Estimated by a model fitted to DFT

[ML-estimated r²SCAN+rVV10] Fm-3m Ir(110) on Fm-3m LaTe(100): work of separation = 2.95 J/m2
[ML-estimated r²SCAN+rVV10] rhombohedral lanthanum aluminate (011̄2) covered by Ca₃Ti₂O₇(100): work of separation = 1.26 J/m2
[ML-estimated r²SCAN+rVV10] rhombohedral gallium oxide (101̄1) covered by thallium bismuth telluride (0001): work of separation = 0.56 J/m2
[ML-estimated r²SCAN+rVV10] silicon carbide (100) (F4̄3m) covered by niobium monoxide (100) (remark: this method failed a lab check: work of separation): work of separation = 5.46 J/m2
[ML-estimated r²SCAN+rVV10] Na₃AgO₂(001) covered by tetragonal zirconia(100): work of separation = 1.13 J/m2
[ML-estimated r²SCAN+rVV10] manganese dioxide (101) covered by MgAu(111) (remark: this method failed a lab check: work of separation): work of separation = 2.63 J/m2
[ML-estimated r²SCAN+rVV10] titanium monoselenide (101̄0) covered by tantalum dioxide (110): work of separation = 1.75 J/m2
[ML-estimated r²SCAN+rVV10] Cmcm Pd3Te2(010) on Fm-3m LiF(100) (remark: this method failed a lab check: work of separation): work of separation = 0.36 J/m2
[ML-estimated r²SCAN+rVV10] hexagonal niobium nitride (101̄0) covered by nickel monoboride (111): work of separation = 1.98 J/m2
[ML-estimated r²SCAN+rVV10] P6/mmm LaZn5(11-21) on P63/mmc Co(10-11): work of separation = 3.27 J/m2
[ML-estimated r²SCAN+rVV10] Pt₂B(101̄0) covered by trimolybdenum silicide (111): work of separation = 4.52 J/m2
[ML-estimated r²SCAN+rVV10] Pnnm Zr2Se(110) on Fm-3m TbN(100) (remark: this method failed a lab check: work of separation): work of separation = 2.31 J/m2
[ML-estimated r²SCAN+rVV10] Pnma IrGe(001) on Pm-3m SrTiO3(100) (remark: this method failed a lab check: work of separation): work of separation = 1.21 J/m2
[ML-estimated r²SCAN+rVV10] P-3m1 CaMg2As2(10-11) on I4/m Ba2CaWO6(110): work of separation = 1.09 J/m2
[ML-estimated r²SCAN+rVV10] scandium oxide (110) covered by nickel ferrite (100) [spinel (110)]: work of separation = 1.59 J/m2
[ML-estimated r²SCAN+rVV10] Im-3m Mo(100) on Fd-3m Ge(110) (remark: this method failed a lab check: work of separation): work of separation = 3.71 J/m2
[ML-estimated r²SCAN+rVV10] CuRhO₂(101̄1) covered by nickel arsenide (101̄0) (remark: this method failed a lab check: work of separation): work of separation = 1.58 J/m2
[ML-estimated r²SCAN+rVV10] P4/mmm TaRu(101) on P-6m2 ZrTe(11-20): work of separation = 2.39 J/m2
[ML-estimated r²SCAN+rVV10] TaRu(110) covered by V₃B₄(001): work of separation = 5.32 J/m2
[ML-estimated r²SCAN+rVV10] rubidium hexachlorotellurate (110) covered by LaRh(010) (remark: this method failed a lab check: work of separation): work of separation = 1.78 J/m2
[ML-estimated r²SCAN+rVV10] germanium monosulfide (100) covered by monoclinic molybdenum dioxide (010) (remark: this method failed a lab check: work of separation): work of separation = 0.34 J/m2
[ML-estimated r²SCAN+rVV10] Ti₉Se₂(010) covered by chromium monoboride (111): work of separation = 3.02 J/m2
[ML-estimated r²SCAN+rVV10] hexagonal gallium nitride (101̄0) covered by neodymium monotelluride (100) (remark: this method failed a lab check: work of separation): work of separation = 1.38 J/m2
[ML-estimated r²SCAN+rVV10] PtIn₂(111) covered by copper(II) sulfide (0001): work of separation = 1.26 J/m2
[ML-estimated r²SCAN+rVV10] calcium hydride (011) covered by PtGeSe(010): work of separation = 0.84 J/m2
[ML-estimated r²SCAN+rVV10] Cu₂CdGeTe₄(103) covered by barium oxide (100): work of separation = 0.45 J/m2
[ML-estimated r²SCAN+rVV10] hafnium disilicide (101) covered by thallium(0001) (remark: this method has passed no lab check, and failed one on pairs that react): work of separation = 1.31 J/m2
[ML-estimated r²SCAN+rVV10] Pm-3m LaSn3(111) on Pnma LaYO3(110) (remark: this method failed a lab check: work of separation): work of separation = 0.95 J/m2
[ML-estimated r²SCAN+rVV10] dicalcium stannide (001) covered by Pt₂Ge₃(001) (remark: this method failed a lab check: work of separation): work of separation = 1.73 J/m2
[ML-estimated r²SCAN+rVV10] barium metaniobate (010) covered by Ba₂NF(011̄2): work of separation = 0.55 J/m2
[ML-estimated r²SCAN+rVV10] titanium trisulfide (001) covered by Nb₃Au(100) (remark: this method failed a lab check: work of separation): work of separation = 2.55 J/m2
[ML-estimated r²SCAN+rVV10] TaNi₃(010) covered by zirconium dodecaboride (110): work of separation = 4.97 J/m2